# Predictions of a model fitted to DFT for known or invented materials

Calculations on La4Ag2C (space group No. 12) with ML-DFT (r2SCAN) yield an interband ε_2 at 1 eV of 30. With ML-DFT (r2SCAN), we obtain for Y2Ti3Zn2 (space group No. 160) an interband ε_2 at 1 eV of 37. Calculations on ScCo2Pt (space group I4/mmm) with ML-DFT (r2SCAN) yield an interband ε_2 at 1 eV of 26. Calculations on La4NiAl3 (space group P4/mmm) with ML-DFT (r2SCAN) yield an interband ε_2 at 1 eV of 41.